Compound & Symmetry & System & Functional & Remark & Result \\
\hline
Pm-3m ScAl3(110) on P21/c La2SiO5(100) & - & - & ML-r2SCAN+rVV10 with HSE06 band edges & this method failed a lab check & electron barrier 1.56 eV \\
amorphous SiO$_{2}$/HfO$_{2}$ with a mixed-oxide dipole layer (50% In, 50% Po, 10.9×10¹⁴ cations/cm²) & - & - & ML-r2SCAN & a learned potential made the glass; this method failed a lab check; the HfO2 is largely crystalline & threshold shift -0.579 V \\
Cu3Sn3Al4 & Im-3m & (110) surface & ML-r2SCAN & - & surface energy 0.57 J/m2 \\
Si$_{27.3}$La$_{9.2}$Ti$_{1.9}$O$_{40}$N$_{21.5}$ glass & - & - & an ML model of a learned potential & - & density 3.77 g/cm³ \\
amorphous Mg70Al30 oxide & - & - & ML-r2SCAN+rVV10 & a learned potential made the glass & Young's modulus 128 GPa \\
amorphous Al38F43Ga19 at 2.250 g/cm³ & - & - & ML-r2SCAN+rVV10 & a learned potential made the glass & formation energy -2.00 eV/atom \\
Pd(111) on CdF2(110) (fluorite structure) & - & - & ML-r2SCAN+rVV10 with HSE06 band edges & - & electron barrier 1.44 eV \\
(101)-oriented orthorhombic TaAlSi surface & Cmcm & - & ML-r2SCAN & - & work function 4.40 eV \\
monoclinic zirconium triselenide & P2$_{1}$/m & point defect P$_{\mathrm{Se}}$ & ML-DD-RSH-CAM & further charges may be stable & transition level above valence band (0/-1) 0.52 eV \\
Gd3TiPd2Cl3O9 & C2/m & - & ML-r2SCAN & - & hole mass 2.39 m_e \\
Hf$_{21}$Si$_{12.3}$O$_{66.7}$ glass & - & - & ML-r2SCAN with HSE06's shift & a learned potential made the glass; this method failed a lab check & estimated Tauc gap 5.81 eV \\
orthorhombic TiNiBi$_{2}$ & Pmna & - & ML-r2SCAN & - & estimated band gap 0.00 eV \\
Al$_{x}$Ga$_{1-x}$N (x = 0.1875)/In$_{0.1875}$Al$_{0.5625}$Ga$_{0.25}$N heterojunction on a (0001) Al$_{0.8125}$Ga$_{0.1875}$N substrate & - & - & ML-HSE06 with spin–orbit coupling & this method failed a lab check & electron barrier from the first layer into the second -0.21 eV \\
PbSnO4 & Cmmm & - & ML-r2SCAN & - & hole mass 1.78 m_e \\
Nb$_{2}$GaC (0001)/In$_{2}$O$_{3}$ (100) interface & - & - & ML-r2SCAN+rVV10 with HSE06 band edges & this method failed a lab check & electron barrier -0.40 eV \\
orthorhombic Ca$_{2}$SnTe$_{4}$ & Pnma & - & ML-r2SCAN+rVV10 & - & mean electron mass 0.68 m_e \\